Machine-learning estimates for materials that may not exist:

Y4ZrO7 (C2/m), (001) surface / ML-DFT (r2SCAN) / surface energy 1.1 J/m²
InAl2BiSb2 (I-4m2) / ML-r²SCAN+rVV10, quasi-harmonic to first order / mean linear thermal expansion at 300 K by r2SCAN 5 10⁻⁶/K
CsAlV2Si4O12 (C2/m) / ML-r²SCAN+U / predicted band gap 2.4 eV
tetragonal Li2ThCdSnBr10 (P-42m, No. 111) / ML-r²SCAN+rVV10 / hole mass 1.4 m_e
triclinic C14H9Cl2N3O3S (P-1, No. 2), evaluated at temperature T = 300 K / ML-DFT (r2SCAN) / isotopically pure lattice thermal conductivity 1.5 W/(m K)
Li3CuP3 (Pnma) / ML-DFT (r2SCAN) / predicted band gap 0.0 eV
monoclinic GeNiI4 (C2/m, No. 12) / ML-r²SCAN+U+rVV10 / hole mass 0.9 m_e
monoclinic K4RhS4 (C2/m, No. 12) / ML-DFT (r2SCAN) / predicted band gap 0.5 eV
monoclinic SrCa4Se5 (C2/m, No. 12) / ML-DFT (r2SCAN) (remark: without LO-TO splitting) / highest zone-center phonon 232 cm⁻¹
two-layer CrCu2Se4 slab / ML-r²SCAN+rVV10 (remark: this method failed a lab check) / work of separation 0.35 J/m²
triclinic HgTiI6 (01-1) (P-1, No. 2), from the bulk band edges / ML-DFT (r2SCAN) / ionization energy 6.2 eV
ScAl3(111) on top of Mg2V2O7(001) / ML-r²SCAN+rVV10 with HSE06 band edges (remark: this method failed a lab check) / electron barrier 0.4 eV
triclinic Cs8Ag8Bi7RhCl40 (10-1) (P-1, No. 2) / ML-DFT (r2SCAN) / ionization energy 5.9 eV
CdxMg1−xTe (x = 0.375)/In0.8125Al0.1875As0.3125Sb0.6875 heterojunction on a (110) ZnS0.3125Te0.6875 substrate / ML-HSE06+SOC (remark: this method failed a lab check) / hole barrier from the first layer into the second -1.0 eV
tetragonal Hf4ZrFe5 (P4/mmm, No. 123) / ML-DFT (r2SCAN) / plasma frequency 3.4 eV
cubic strontium aluminate (SrAl2O4) (Fd-3m, No. 227) / ML-SCAN / predicted band gap 4.1 eV
YV3B (Pm-3m), (111) surface / ML-DFT (r2SCAN) / surface energy 1.8 J/m²
Ti2CCl2/ML HfS2 / ML-r²SCAN+rVV10 with HSE06 band edges (remark: this method failed a lab check) / electron barrier 0.2 eV
amorphous Ni92Ba8 oxynitride with 41% N / ML-r²SCAN+rVV10 (remark: a learned potential made the glass) / density 5.8 g/cm³
a-Co74P11Fe8Ta7 / ML-DFT (r2SCAN) (remark: a learned potential made the glass) / formation energy 0.0 eV/atom
orthorhombic Mg6HgGe2Sb4 (Pnma, No. 62) / ML-r²SCAN and r²SCAN+rVV10 / electronic permittivity 17
triclinic K2TlC25N(PF6)F4 (P1, No. 1) / ML-r²SCAN+rVV10 / predicted band gap 0.0 eV
MnSi (P213) / ML-DFT (PBEsol) / shear modulus 139 GPa
rhombohedral CsTbO2 (R-3m, No. 166) / ML-r²SCAN and r²SCAN+rVV10 / electronic permittivity 3.8
monoclinic Na2Nb4O11 (111) (C2/m, No. 12), from the bulk band edges / ML-hybrid DFT (HSE06) / ionization energy 7.9 eV
amorphous HfO2–La3Ag interface / ML-DFT (r2SCAN) (remark: a learned potential made the glass; this method failed a lab check) / effective work function 3.3 eV
melt-quenched amorphous GeO2-Y2O3 (molar ratio 96.9:3.1) / an ML model of a learned potential / density 3.3 g/cm³
monoclinic Mg3ZnCdInPSe5 (P2_1/c, No. 14), phosphorus vacancy defect / ML-r²SCAN with HSE06 band edges (remark: further charges may be stable) / transition level above valence band (0/-1) 1.7 eV
Ba2SnGeTe4O2 (I-42d), Ba migration by the interstitial mechanism, charge: 2, path: the easiest / ML-HSE06 on a learned potential's paths / migration barrier 0.6 eV
ScAlTe3 (Ama2) / ML-r²SCAN+rVV10 / bulk modulus 25 GPa
In0.5Al0.125Ga0.375As/ZnS1−xTex (x = 0.625) heterojunction on a (001) InP substrate / ML-HSE06+SOC (remark: this method failed a lab check) / electron barrier from the first layer into the second 0.8 eV
hexagonal NbN(10-10) on top of SiC2N4(110) / ML-r²SCAN+rVV10 with HSE06 band edges (remark: this method failed a lab check) / electron barrier 3.4 eV